{"compound": "MgZnAu4O8", "space_group": "P2/c", "method": "ML-HSE06", "predicted band gap [eV]": 2.72}
{"compound": "Pb16H16N6O8", "space_group": "C2", "method": "ML-HSE06", "predicted band gap [eV]": 1.46}
{"compound": "Ba4Ca4YBi3O16", "space_group": "Im-3m", "method": "ML-HSE06", "predicted band gap [eV]": 0.00}
{"compound": "MgCrV(PO4)2(OH)2", "space_group": "P-1", "method": "ML-HSE06", "predicted band gap [eV]": 3.29}
{"compound": "NaLiYScO4", "space_group": "R-3m", "method": "an ML model of an optimally tuned hybrid with spin-orbit coupling", "predicted band gap [eV]": 6.86}
{"compound": "AuBrF6", "space_group": "P4/n", "method": "ML-HSE06", "predicted band gap [eV]": 3.36}
{"compound": "Tl3ErSe3", "space_group": "P2_1/m", "method": "ML-HSE06", "remark": "4f levels left out", "predicted band gap [eV]": 1.26}
{"compound": "Si5H8ON2F4", "space_group": "C2/c", "method": "ML-HSE06+D3", "predicted band gap [eV]": 6.75}
{"compound": "Eu2Ti2O7", "space_group": "Fd-3m", "method": "ML-HSE06", "predicted band gap [eV]": 2.94}
{"compound": "Sc5GeS4", "space_group": "I4/mmm", "method": "ML-HSE06", "predicted band gap [eV]": 0.00}
{"compound": "Na2Cr2H4RuF16", "space_group": "P21/c", "method": "ML-HSE06", "predicted band gap [eV]": 2.87}
{"compound": "C15H19BrO2S", "space_group": "P-1", "method": "ML-HSE06", "predicted band gap [eV]": 4.59}
{"compound": "lutetium tantalate (LuTaO4)", "space_group": "C2", "method": "ML-HSE06", "predicted band gap [eV]": 5.59}
{"compound": "KLi2AuO2", "space_group": "Pnnm", "method": "ML-HSE06", "predicted band gap [eV]": 3.71}
{"compound": "Mg3MoO2N2", "space_group": "P6_3/mmc", "method": "ML-HSE06", "predicted band gap [eV]": 1.69}
{"compound": "Cs2YGe2Te3As3", "space_group": "P-1", "method": "ML-HSE06", "predicted band gap [eV]": 1.46}